ScAg15Sn8Te14Se3 in P1
functional: ML-r²SCAN+rVV10
estimated energy gap: 0.60 eV

CH5N7O3 in C2/c
functional: ML-r²SCAN+rVV10
estimated energy gap: 3.55 eV

Re2WBaP6 in No. 38
functional: ML-r2SCAN
ΔH_f: -0.50 eV atom⁻¹

bilayer of ZnAl2S4
functional: ML-r²SCAN+rVV10
remark: this method failed a lab check
work of adhesion: 0.449 J/m^2

Ruddlesden-Popper Ba2ZrS4(001) covered by hexagonal VP(10-10)
functional: ML-r²SCAN+rVV10 with HSE06 band edges
remark: this method failed a lab check
n-type Schottky barrier height: -0.45 eV

Zr2MgLiF11 in No. 160
functional: ML-HSE06
ion-clamped dielectric constant: 2.11

hexagonal TaB2(0001)/trigonal Ge2Sb2Te5(0001) interface, coincidence cell 2
functional: ML-r²SCAN+rVV10
remark: this method failed a lab check
interfacial work of separation: 2.04 J/m^2

crystalline Mo3Ti on top of ZrO2
functional: ML-r2SCAN
remark: a learned potential made the glass
unrelaxed work of separation: 3.19 J/m^2